Wherever a method is named below, the value is a machine-learned estimate of what it would give, not a calculation or measurement. Some random noise has been added.

If ML-predicted HSE06 is used for Si on As's site next to Zn on Al's site in zinc-blende AlAs (F-43m), the resulting E_b (neutral pair from neutral constituents, positive = bound) is about 0.0 eV.
With the ML-predicted HSE06 functional, the binding energy (positive if they attract) (between neutral defects) for Cr on In's site next to S on O's site in bixbyite In2O3 (Ia-3) works out to about 1.1 eV.
The binding energy for neutral defects (positive = bound) obtained with ML-predicted HSE06 for H on As's site next to P on As's site in cubic BAs (F-43m) is 0.58 eV.
Checked the ML-predicted HSE06 binding energy (neutral pair from neutral constituents, positive = bound) for a Pt–Se defect pair (Pt_{i}–Se_{As}) in zinc blende BAs and got 1.1 eV.
In the case of the complex formed by boron replacing silicon and copper replacing zirconium in zircon-type ZrSiO4, the association energy (> 0 is attractive) for neutral pair from neutral constituents from ML-predicted HSE06 is 1.14 eV.
ML-predicted HSE06 | Mg on B's site next to Se on N's site in h-BN (P63/mmc) | pair binding energy for neutral pair from neutral constituents (isolated defects minus complex) | about 6.0 eV
With the ML-predicted HSE06 functional, the pairing energy (energy cost of separating the pair) for neutral defects for the complex formed by a substitutional Pd impurity at the Hf site and a W interstitial defect in monoclinic HfO2 (P21/c) works out to 7.5 eV.
For a system consisting of Au on B's site next to Sc on B's site in BN (F-43m), the ML-predicted HSE06 binding energy of the complex (neutral defects, positive if bound) is about 0.7 eV.
Density functional theory with ML-predicted HSE06 puts the binding energy (positive if they attract) (between neutral defects) for the As-Ru pair (As(Al)–Ru(Al)) in rhombohedral lanthanum aluminate at 1.1 eV.
What does ML-predicted HSE06 give for the association energy (energy released on pairing, with all species neutral) of Si occupying one W site and a single F atom replacing Se side by side in single-layer WSe2? about 2.6 eV.
[ML-predicted HSE06] The neutral complex binding energy for the nearest-neighbour configuration of Br substituting for S and one Pt atom in place of a host Mo atom in single-layer MoS2 is 2.66 eV.
For the product of an added Zr atom on top of the layer falling into a vacancy left by a missing Se atom in single-layer WSe2, ML-predicted HSE06 gives the neutral-pair binding energy as about 3.07 eV.
The ML-predicted HSE06 value of the E_bind (positive = bound) for neutral defects for oxygen-site sulfur complexed with aluminum-site calcium in theta-aluminum(III) oxide is -0.3 eV.
At the ML-predicted HSE06 level, the pair binding energy for neutral defects (energy released on pairing) for a zirconium–hafnium defect pair (Zr(i)–Hf(i)) in ZnSe is 1.3 eV.
What does ML-predicted HSE06 give for the pairing energy for neutral defects (positive means attraction) of the platinum-niobium pair (Pt_Y–Nbᵢ) in cubic Y₂O₃? 5.5 eV.
Applied to the magnesium-gold pair (MgHf–AuHf) in ferroelectric orthorhombic hafnium dioxide, ML-predicted HSE06 gives the binding energy (positive if they attract) (between neutral defects) as 0.59 eV.
ML-predicted HSE06 predicts the pair binding energy (neutral pair from neutral constituents, isolated defects minus complex) for a complex of Hf at an interstitial site and a vacancy on the C sublattice in 4H-SiC to be about 4.2 eV.
The ML-predicted HSE06 result for the complex binding energy (neutral defects, positive if bound) of a vacancy of Ga next to Cl on Sb's site in zinc-blende GaSb (F-43m) is about 1.8 eV.
